Surrogate-model predictions

Calculations on a film of K(110) on zircon-structured YVO<sub>4</sub>(100) with surrogate r2SCAN+rVV10 (remark: this method failed a lab check: a work of adhesion's change between two substrates) yield an interfacial cleavage energy of 0.71 J m-2.